Calculated results with some random noise added

{"compound": "monoclinic HfO2", "space_group": "P21/c", "system": "C on O's site next to Ca on Hf's site", "method": "approximate HSE06", "remark": "the host may rearrange around C_O–Ca_Hf(+1)", "(0/+) thermodynamic transition level above the valence band edge [eV]": 3.79}
{"compound": "wurtzite beryllium monoxide", "space_group": "P63mc", "system": "oxygen divacancy", "method": "approximate HSE06", "remark": "v_O–v_O(-4) may not be converged", "(4-/2-) thermodynamic transition level below the conduction band edge [eV]": 0.81}
{"compound": "alpha-aluminium oxide", "space_group": "R-3c", "system": "substitutional C impurity at the O site neighboring a substitutional Ti impurity at the Al site", "method": "approximate HSE06", "(2-/-) thermodynamic transition level above the valence band edge [eV]": 6.77}
{"compound": "4H-carborundum", "system": "substitutional B impurity at the C site neighboring an O interstitial", "method": "approximate HSE06", "association energy (energy released on pairing) for B_C^0 + O_i^+ → (B_C–O_i)^+ [eV]": 3.04}
{"compound": "A-lanthanum(III) oxide", "system": "substitutional Hf impurity at the La site neighboring a substitutional Zr impurity at the La site", "method": "approximate HSE06", "association energy (energy released on pairing) for Hf_La^- + Zr_La^- → (Hf_La–Zr_La)^2- [eV]": -0.28}
{"compound": "monoclinic zirconium oxide", "space_group": "P21/c", "system": "substitutional Al impurity at the Zr site neighboring a substitutional Ta impurity at the Zr site", "method": "approximate HSE06", "(0/+) thermodynamic transition level below the conduction band edge [eV]": 4.43}
{"compound": "zircon-type hafnium(IV) silicate", "system": "Si-on-Hf antisite neighboring a Hf-site vacancy", "method": "approximate HSE06", "remark": "the host may rearrange around Si_Hf–v_Hf(+1)", "(0/+) thermodynamic transition level above the valence band edge [eV]": 0.57}
{"compound": "monoclinic hafnium zirconate", "space_group": "Pc", "system": "substitutional Sr impurity at the Hf site neighboring a H interstitial, ordered alloy structure", "method": "approximate HSE06", "remark": "the host may rearrange around Sr_Hf–H_i(+1)", "(-/+) thermodynamic transition level above the valence band edge [eV]": 1.28}